compound  space group  method  remark  result
amorphous Co<sub>0.76</sub>Hf<sub>0.24</sub>  -  ML-r2SCAN  a learned potential made the glass  density ρ 11.08 g/cm³
cubic ZrN(100) on cubic YN(100)  -  ML-r2SCAN+rVV10  this method failed a lab check  separation work 1.22 J/m^2
F3 Ge3 O4 P1  #146  ML-r2SCAN  without LO-TO splitting  ω<sub>max</sub>(Γ) 1040 cm-1
Si<sub>0.75</sub>Ge<sub>0.25</sub>–Si<sub>0.40625</sub>Ge<sub>0.59375</sub> heterointerface, strained to Si<sub>0.75</sub>Ge<sub>0.25</sub> (001)  -  ML-HSE06 + SOC  this method failed a lab check  conduction band offset (Si<sub>0.40625</sub>Ge<sub>0.59375</sub> relative to Si<sub>0.75</sub>Ge<sub>0.25</sub>) 0.17 eV
LaNb on amorphous HfO2 with 4.5 O/nm² between them  -  ML-r2SCAN  a learned potential made the glass; this method failed a lab check  WF_eff 3.30 eV
Cr1 Ga3 V12  #47  ML-r2SCAN  -  plasma frequency 2.18 eV
I-4 Ni3P(100) on I-42d CuBSe2(101)  -  ML-r2SCAN+rVV10 with HSE06 band edges  this method failed a lab check  n-type Schottky barrier height 1.73 eV
Ba1 Be1 O8 W2  #2  ML-r2SCAN  -  formation energy -2.68 eV/atom